Approximate values: calculated results with some random noise added.

This section concerns the Mg(OH)2/GaS vdW heterojunction, whose electron barrier from the lower sheet into the upper in approximate r²SCAN+rVV10 with HSE06 band edges is 2.84 eV.
Within approximate DFT-r2SCAN, the unrelaxed work of separation for a largely disordered LuTi gate electrode on a-HfO2, with 2 interfacial O atoms per nm² (remark: a learned potential made the glass) comes to 4.49 J/m².
For the complex formed by an Al substitutional on Ti and the H interstitial in tetragonal TiSrO3 (remark: sensitive to the host's soft mode; the perfect host can distort, which the reference lacks), the binding energy (positive if they attract) (Al_Ti(0) + H_i(+1) → Al_Ti–H_i(+1)) at the approximate DFT-HSE06 level of theory is about 0.2 eV.
When the complex formed by a N substitutional on O and a Si substitutional on Ge in alpha-quartz GeO2 (P3_121) is treated with approximate DFT-HSE06, the binding energy (positive if they attract) (between neutral defects) is -0.47 eV.
